Machine-learning estimates, not calculations

When a Pnma Ca₃SiO (110)/P3̄m1 HfSe₂ (0001) junction is calculated with surrogate r2SCAN+rVV10, the work of separation W_sep is 0.95 J/m2.
We ran surrogate r2SCAN+rVV10 on a F4̄3m BeS (100)/Pmc2₁ AlInN₂ (010) [wurtzite (10-10)] junction and found that its work of separation W_sep is 2.1 J/m2.
When a P4/mmm FePd (001)/P6̄2m CaP (101̄0) junction is calculated with surrogate r2SCAN+rVV10 (remark: this method failed a lab check: work of separation), the work of separation W_sep is 2.32 J/m2.
When a P6/mmm LaGa₂ (0001)/Pnma Ni₂Si (100) junction is calculated with surrogate r2SCAN+rVV10, the work of separation W_sep is 3.12 J/m2.
When Fm-3m Rh2P(110) on Fm-3m TbTe(100) is calculated with surrogate r2SCAN+rVV10, the work of separation W_sep is 1.91 J/m2.
When an Im3̄m Mo (110)/Pm3̄n Mo₃Ga (111) junction is calculated with surrogate r2SCAN+rVV10, the work of separation W_sep is 4.81 J/m2.
We ran surrogate r2SCAN+rVV10 on a P2₁/m HfTe₃ (001)/I4/m Zr₅Te₄ (110) junction and found that its work of separation W_sep is 0.83 J/m2.
We ran surrogate r2SCAN+rVV10 on the Ba (110)/anti-CdI2-type Nb₂C (011̄2) interface (remark: this method has passed no lab check, and failed one on pairs that react) and found that its work of separation W_sep is 1.65 J/m2.
When an I4/mcm Fe₂B (101)/Fm3̄m CsF (110) junction is calculated with surrogate r2SCAN+rVV10 (remark: this method failed a lab check: work of separation), the work of separation W_sep is 0.57 J/m2.
When a Fm3̄m Fe₃Al (110)/Fm3̄m RbF (100) junction is calculated with surrogate r2SCAN+rVV10 (remark: this method failed a lab check: work of separation), the work of separation W_sep is 0.53 J/m2.
When a Fm3̄m Th (100)/Pm3̄n W (100) junction is calculated with surrogate r2SCAN+rVV10, the work of separation W_sep is 4.28 J/m2.
When a P4/mmm FePt (001)/I4/m Ga₂Te₅ (100) junction is calculated with surrogate r2SCAN+rVV10 (remark: this method failed a lab check: work of separation), the work of separation W_sep is 2.08 J/m2.